Task: estimate the ML-r2SCAN+U result for Ca2MnZrO6 (P21/c).
Answer: hole effective mass mh* 4.8 mₑ

Task: estimate the ML-r2SCAN+rVV10 result for Tl2CaSiO4 (C2221).
Answer: hole effective mass mh* 1.17 mₑ

Task: estimate the ML-r2SCAN+U result for InGaTiF6 (C2).
Answer: hole effective mass mh* 1.87 mₑ

Q: What does ML-r2SCAN+rVV10 give for BaAl2Cl8 (P2/c)?
A: The hole effective mass mh* is 6.3 mₑ.

Q: What does ML-r2SCAN+rVV10 give for YHgPoTe4As (P21)?
A: The hole effective mass mh* is 0.51 mₑ.

Task: estimate the ML-r2SCAN result for KDyWO4(SeO4) (P-1).
Answer: hole effective mass mh* 9.5 mₑ

Task: estimate the ML-r2SCAN+rVV10 result for Fr2TeS2 (Cmc21).
Answer: hole effective mass mh* 2.27 mₑ

Task: estimate the ML-r2SCAN+rVV10 result for La2MgScSiN5 (P-1).
Answer: hole effective mass mh* 1.10 mₑ

Task: estimate the ML-r2SCAN+U result for Na2Li2CoTeO6 (C2).
Answer: hole effective mass mh* 10.7 mₑ

Task: estimate the ML-r2SCAN result for Cs3Hg2CdCl9 (P-1).
Answer: hole effective mass mh* 1.32 mₑ

Q: What does ML-r2SCAN give for CdSnGeSe3 (P21)?
A: The hole effective mass mh* is 0.60 mₑ.

Task: estimate the ML-r2SCAN+rVV10 result for AsPS3 (Ima2).
Answer: hole effective mass mh* 1.58 mₑ